Machine-learning estimates, not calculations

## cobalt aluminide (110) bonded to Co2Si-type dinickel silicide (210)
surrogate r2SCAN+rVV10 results
remark: this method has passed no lab check, and failed one on pairs that react
work of separation: 3.87 J/m2

## body-centered cubic sodium(110) deposited on orthorhombic silver selenate (111)
surrogate r2SCAN+rVV10 results
remark: this method failed a lab check: work of separation
work of separation: 1.38 J/m2

## tetragonal MnPd(001) deposited on cubic MgPd(100)
surrogate r2SCAN+rVV10 results
work of separation: 3.21 J/m2

## CuAu(101) bonded to rock salt-type barium oxide (001)
surrogate r2SCAN+rVV10 results
remark: this method failed a lab check: a work of adhesion's change between two substrates
work of separation: 0.85 J/m2

## hexagonal ruthenium(10-11) deposited on orthorhombic iridium monosilicide (101)
surrogate r2SCAN+rVV10 results
work of separation: 4.85 J/m2

## body-centered cubic radium(110) deposited on A15 Nb3Au(100)
surrogate r2SCAN+rVV10 results
work of separation: 1.83 J/m2

## face-centered cubic palladium(100) deposited on ReO3-type scandium fluoride (100)
surrogate r2SCAN+rVV10 results
remark: this method failed a lab check: work of separation
work of separation: 0.55 J/m2

## MgCu2-type ScNi2(110) deposited on cubic Pd3Sn(111)
surrogate r2SCAN+rVV10 results
work of separation: 3.45 J/m2

## cubic HfRu(110) deposited on orthorhombic FeAl6(100)
surrogate r2SCAN+rVV10 results
work of separation: 3.45 J/m2

## Fm-3m Au(100) on Pnma TiSi(001)
surrogate r2SCAN+rVV10 results
work of separation: 2.69 J/m2

## titanium dioxide (101) (I4_1/amd) deposited on trigonal hafnium disulfide (0001)
surrogate r2SCAN+rVV10 results
work of separation: 0.27 J/m2

## rhombohedral bismuth selenide (0001) deposited on trigonal Hf2N2S(01-11)
surrogate r2SCAN+rVV10 results
work of separation: 0.27 J/m2